Estimated by a model fitted to DFT

| formula | system | functional | binding energy in the neutral charge state [eV] |
|---|---|---|---|
| ferroelectric orthorhombic HfO2 | Lu on the Hf sublattice immediately neighbouring Sc substituting for Hf | estimated HSE06 | 0.83 |